Surrogate-model predictions

{"formula": "Pm-3m ZrRu(110) on P6/mmm LaZn5(11-21)", "xc": "ML-r²SCAN+rVV10", "ideal work of separation [J/m^2]": 2.99}
{"formula": "Fm3̄m Au(111) covered by Pm3̄m LaB₆(111)", "xc": "ML-r²SCAN+rVV10", "ideal work of separation [J/m^2]": 1.83}
{"formula": "R3̄m RbNdSe₂(101̄4) covered by Ibam V₆Si₅(110)", "xc": "ML-r²SCAN+rVV10", "remark": "this method failed a lab check: work of separation", "ideal work of separation [J/m^2]": 1.03}
{"formula": "Pnnm FeP2(010) on Pca21 HfO2(110)", "xc": "ML-r²SCAN+rVV10", "ideal work of separation [J/m^2]": 1.44}
{"formula": "Os(0001) on C40-type TaSi₂(101̄1)", "xc": "ML-r²SCAN+rVV10", "remark": "this method has passed no lab check, and failed one on pairs that react", "ideal work of separation [J/m^2]": 4.43}
{"formula": "Fddd RuAl₂(001) covered by P4/nmm BiOCl(001)", "xc": "ML-r²SCAN+rVV10", "ideal work of separation [J/m^2]": 0.44}
{"formula": "Li(110) on calcium hexaboride-type LaB₆(111)", "xc": "ML-r²SCAN+rVV10", "remark": "this method has passed no lab check, and failed one on pairs that react", "ideal work of separation [J/m^2]": 1.43}
{"formula": "F4̄3m GaN(110) covered by P4/mmm NbRu(101)", "xc": "ML-r²SCAN+rVV10", "remark": "this method failed a lab check: work of separation", "ideal work of separation [J/m^2]": 4.38}
{"formula": "Fd-3m C(111) on Cmcm Ca3VN3(010)", "xc": "ML-r²SCAN+rVV10", "ideal work of separation [J/m^2]": 0.7}
{"formula": "Pnma YF₃(010) covered by P6₃/mmc Tc(101̄0)", "xc": "ML-r²SCAN+rVV10", "remark": "this method failed a lab check: work of separation", "ideal work of separation [J/m^2]": 0.62}
{"formula": "P6̄m2 MoP(101̄0) covered by P4/mmm PdHg(101)", "xc": "ML-r²SCAN+rVV10", "ideal work of separation [J/m^2]": 2.06}
{"formula": "P6₃/mmc Ti₂GaN(0001) covered by R3̄m PtTe(0001)", "xc": "ML-r²SCAN+rVV10", "ideal work of separation [J/m^2]": 2.67}
{"formula": "P3₂21 SiO₂(011̄1) covered by I4₁/a CaWO₄(112)", "xc": "ML-r²SCAN+rVV10", "ideal work of separation [J/m^2]": 1.33}
{"formula": "P4/mmm BaNb₄O₆(001) covered by P6₃/mmc WB₂(101̄2)", "xc": "ML-r²SCAN+rVV10", "ideal work of separation [J/m^2]": 2.15}
{"formula": "P6₃/mmc Ti(0001) covered by P6₃/mmc NiSb(0001)", "xc": "ML-r²SCAN+rVV10", "ideal work of separation [J/m^2]": 4.35}
{"formula": "Fd3̄m YRh₂(111) covered by R3̄c Ti₂O₃(0001)", "xc": "ML-r²SCAN+rVV10", "ideal work of separation [J/m^2]": 2.67}
{"formula": "P6₃/mmc Co(101̄0) covered by Pm3̄n Nb₃Pt(110)", "xc": "ML-r²SCAN+rVV10", "ideal work of separation [J/m^2]": 4.35}
{"formula": "Pnma SrIn2O4(001) on P4/mmm K2PtCl4(001)", "xc": "ML-r²SCAN+rVV10", "ideal work of separation [J/m^2]": 0.62}
{"formula": "F-43m ZnS(111)B on Fm-3m CaF2(111)", "xc": "ML-r²SCAN+rVV10", "ideal work of separation [J/m^2]": 0.55}
{"formula": "F4̄3m AlP(111)A covered by P6₃/mcm Hf₅Si₃(0001)", "xc": "ML-r²SCAN+rVV10", "remark": "this method failed a lab check: work of separation", "ideal work of separation [J/m^2]": 2.94}
{"formula": "I4/mmm TiGa₃(101) covered by P6₃/mmc Re(101̄0)", "xc": "ML-r²SCAN+rVV10", "ideal work of separation [J/m^2]": 4.19}
{"formula": "P6/mmm YB₂(101̄1) covered by P6/mmm HfB₂(0001)", "xc": "ML-r²SCAN+rVV10", "ideal work of separation [J/m^2]": 3.51}
{"formula": "R3̄m LiRhO₂(101̄4) covered by Pm3̄m CsCl(100)", "xc": "ML-r²SCAN+rVV10", "ideal work of separation [J/m^2]": 0.64}
{"formula": "C2/c YNbO₄(010) covered by P6₃/mmc Tb(101̄0)", "xc": "ML-r²SCAN+rVV10", "remark": "this method failed a lab check: work of separation", "ideal work of separation [J/m^2]": 1.56}
{"formula": "Rh(001) on lithium metasilicate-type Li₂SiO₃(100)", "xc": "ML-r²SCAN+rVV10", "remark": "this method failed a lab check: a work of adhesion's change between two substrates", "ideal work of separation [J/m^2]": 0.75}
{"formula": "Pnma GeSe(001) covered by Pnma YFeO₃(001)", "xc": "ML-r²SCAN+rVV10", "ideal work of separation [J/m^2]": 0.73}
{"formula": "TiN(001) on C40-type TaSi₂(112̄1)", "xc": "ML-r²SCAN+rVV10", "remark": "this method has passed no lab check, and failed one on pairs that react", "ideal work of separation [J/m^2]": 2.38}
{"formula": "P4₂/mnm TaO₂(100) covered by Pm3̄m Ti₃InN(111)", "xc": "ML-r²SCAN+rVV10", "ideal work of separation [J/m^2]": 3.32}
{"formula": "P3̄m1 PtTe₂(0001) covered by P6₄22 TaSi₂(101̄1)", "xc": "ML-r²SCAN+rVV10", "ideal work of separation [J/m^2]": 1.26}
{"formula": "I4/mmm K₂UO₄(001) covered by I4/mcm Zr₂Si(101)", "xc": "ML-r²SCAN+rVV10", "remark": "this method failed a lab check: work of separation", "ideal work of separation [J/m^2]": 1.49}
{"formula": "Pm3̄m FeRh(110) covered by I4/mmm TaNi₂(112)", "xc": "ML-r²SCAN+rVV10", "ideal work of separation [J/m^2]": 4.07}
{"formula": "I4̄2d CuBS₂(101) covered by P6₃/mmc Ti(0001)", "xc": "ML-r²SCAN+rVV10", "remark": "this method failed a lab check: work of separation", "ideal work of separation [J/m^2]": 2.99}